Estimates only: a machine-learned model predicted what each named method would give, and no value below is a calculation or measurement. Some random noise has been added.

This section concerns the Ag(001)/HfSi(111) interface after the addition of zirconium at a dose of 1.0e15 cm^-2 (remark: not checked against measurements), whose relaxed work of separation (impurity left on the energetically preferred surface) in ML-predicted r2SCAN meta-GGA is 2.1 J/m2.
Result for a Cu–Zr defect pair (Cu_i–Zr_i) in 3C-CSi (F-43m), ML-predicted HSE06 hybrid DFT level, E_bind (energy released on pairing) for neutral defects: 1.37 eV.
The ML-predicted r2SCAN meta-GGA prediction for the work of separation (relaxed separated slabs minus the joined interface, per unit area, with the impurity on its preferred side) of Au(001) bonded to IrSi(011) with 4.3 atoms of hydrogen per square nanometre in between (remark: not checked against measurements) is 1.5 J/m2.
In the case of Pd on Ge's site next to Si on Ge's site in diamond-cubic Ge (Fd-3m), the binding energy of the complex (> 0 is attractive) for neutral pair from neutral constituents from ML-predicted HSE06 hybrid DFT is 0.7 eV.
For the interfacial segregation energy (energy at the preferred interface site, taking the semiconductor interior as zero) of magnesium on the Si sublattice at the SiGe(110) face beneath a layer of NiSi2 (remark: an idealized interface), ML-predicted r2SCAN meta-GGA yields about -2.6 eV.
With ML-predicted HSE06 hybrid DFT, the binding energy (energy cost of separating the pair) for neutral defects for a defect pair of a Cu atom occupying a Ge lattice site and a Ru atom occupying a Si lattice site in zinc-blende SiGe (F-43m, alloy in an ordered configuration) is 0.41 eV.
For reference, the ML-predicted HSE06 hybrid DFT incremental interstitial binding energy for tantalum at an interstitial site trapped by a vacancy whose nearest neighbours include four P in diamond-cubic Ge (remark: all defects neutral) is about 2.98 eV.
In the case of the Cu(111)/MgGa2O4(001) junction incorporating an amount of nitrogen equivalent to 0.56 ML (remark: this method failed a lab check: a work of adhesion's change between two substrates), the film-substrate work of separation (including relaxation, with the impurity remaining on the surface where it is more stable) from ML-predicted r²SCAN+rVV10 is 0.3 J/m2.
